The following values are all machine-learning estimates of the named functional's results, rather than calculations or measurements. Some random noise has been added.

The value we adopt for the estimated HSE06 neutral-state binding energy of As occupying one S site paired with one Sc atom in place of a host W atom at nearest-neighbour distance in monolayer WS2 is about 0.7 eV.
The estimated HSE06 result for the pairwise binding energy of Cu2O with the Hf-on-Cu substitution sitting right next to Pd at an interstitial site (remark: all defects neutral) is 2.5 eV.
If you need the defect binding energy (pair and separate parts all uncharged, positive means bound) for the first-neighbour pair formed by Sb substituting for S and the Te-on-S substitution in monolayer MoS2, estimated HSE06 gives 0.44 eV.
Within the estimated HSE06 approximation, the binding energy (drop in energy from two distant neutral defects to one neutral pair) for a single Bi atom replacing Se and one O atom in an interstitial position in adjacent positions in the ZnSe lattice takes the value 1.4 eV.
Within estimated HSE06, the defect-pair binding energy (all species neutral, positive for attraction) for the Al interstitial immediately neighbouring one Mg atom in place of a host Cd atom in zinc-blende CdTe comes to 0.8 eV.
System: the 1NN complex of Si on the O sublattice with C at an interstitial site in La2O3; functional: estimated HSE06; binding energy (neutral pair relative to its separate neutral parts, positive if bound): 2.4 eV.
The entry for a pair of adjacent defects in zircon, ZrSiO4 comprising one Fe atom in place of a host Zr atom and C substituting for O records the estimated HSE06 complex binding energy (sum of the two neutral formation energies minus that of the neutral pair) as about 3.44 eV.
